Properties predicted by machine learning for materials that may not exist (not simulated directly)

ML-DFT-HSE06 run on orthorhombic CrSbSe3 [Pnma] finished: electronic polarizability = 22.3 Å³ per formula unit
ML-r²SCAN and r²SCAN+rVV10 run on trigonal B2S9Se6W6 [P31m] finished: electronic polarizability = 66.3 Å³ per formula unit
ML-DFT-r2SCAN run on YHO [F-43m] finished: electronic polarizability = 4.27 Å³ per formula unit
ML-DFT-HSE06 run on PdHf2O6 [P-31m] finished: electronic polarizability = 15.3 Å³ per formula unit
ML-DFT-HSE06 run on Y2(SeO4)3 [R-3c] finished: electronic polarizability = 24.7 Å³ per formula unit
ML-r²SCAN and r²SCAN+rVV10 run on tetragonal H8Mg2RaRu [P4_2/mmc] finished: electronic polarizability = 17.1 Å³ per formula unit
ML-DFT-r2SCAN run on tetragonal FGe4Na5O16Tb4 [I-4] finished: electronic polarizability = 37.9 Å³ per formula unit
ML-DFT-HSE06 run on monoclinic F6SnZn [P2/c] finished: electronic polarizability = 7.0 Å³ per formula unit
ML-DFT-HSE06 run on triclinic NbO5Ta [P-1] finished: electronic polarizability = 11.9 Å³ per formula unit
ML-DFT-HSE06 run on trigonal CaFeS6Si2 [P3] finished: electronic polarizability = 29.9 Å³ per formula unit
ML-DFT-HSE06 run on triclinic Ba2Cu2F12Rh [P-1] finished: electronic polarizability = 24.6 Å³ per formula unit
ML-DFT-HSE06 run on monoclinic F16Ga4In3Tb [P2/m] finished: electronic polarizability = 35.7 Å³ per formula unit
ML-DFT-r2SCAN run on Sr3In3N5 [P-1] finished: electronic polarizability = 30.8 Å³ per formula unit
ML-DFT-HSE06 run on monoclinic Cl13In2KSn5 [P2_1/m] finished: electronic polarizability = 69 Å³ per formula unit
ML-r²SCAN+U and HSE06 run on orthorhombic As8CrO22PdZr [Cmcm] finished: electronic polarizability = 44.0 Å³ per formula unit
ML-r²SCAN+U+rVV10 and HSE06 run on monoclinic I3OW [Cm] finished: electronic polarizability = 24.6 Å³ per formula unit
ML-DFT-r2SCAN run on CaNb4O11 [P6322] finished: electronic polarizability = 29.4 Å³ per formula unit
ML-DFT-r2SCAN run on rhombohedral BCl2CsO3Zn2 [R32] finished: electronic polarizability = 16.0 Å³ per formula unit
ML-DFT-HSE06 run on monoclinic FHKO3P [P2_1] finished: electronic polarizability = 6.15 Å³ per formula unit
ML-PBEsol+U run on Ra2MoO4 [Pnma] finished: electronic polarizability = 17.9 Å³ per formula unit
ML-DFT-HSE06 run on orthorhombic Ge4MnO12Tm2 [Cmme] finished: electronic polarizability = 26.1 Å³ per formula unit
ML-DFT-HSE06 run on Co2BPSe6 [R3] finished: electronic polarizability = 35.7 Å³ per formula unit
ML-DFT-HSE06 run on orthorhombic KLaTe3Zn [Cmcm] finished: electronic polarizability = 31.3 Å³ per formula unit
ML-DFT-HSE06 run on rhombohedral AmF6Fe [R-3] finished: electronic polarizability = 9.0 Å³ per formula unit
ML-r²SCAN and r²SCAN+rVV10 run on cubic PbS2 [Pa-3] finished: electronic polarizability = 13.9 Å³ per formula unit
ML-DFT-HSE06 run on triclinic P2PtSi3 [P1] finished: electronic polarizability = 20.1 Å³ per formula unit
ML-DFT-HSE06 run on monoclinic CoCu2O5Zr [C2/m] finished: electronic polarizability = 13.6 Å³ per formula unit
ML-DFT-HSE06 run on orthorhombic Ge3NaO9Ta [Pban] finished: electronic polarizability = 18.2 Å³ per formula unit
ML-DFT-r2SCAN run on tetragonal BrLaNb2O7Rb2 [P4/mmm] finished: electronic polarizability = 27.7 Å³ per formula unit
ML-DFT-HSE06 run on orthorhombic Be6La3Rb3Se10Te2 [Cmcm] finished: electronic polarizability = 69 Å³ per formula unit
ML-DFT-r2SCAN run on hexagonal FeNd3O9W [P6_3] finished: electronic polarizability = 26.4 Å³ per formula unit
ML-DFT-HSE06 run on rhombohedral AsFeSZn [R3m] finished: electronic polarizability = 13.9 Å³ per formula unit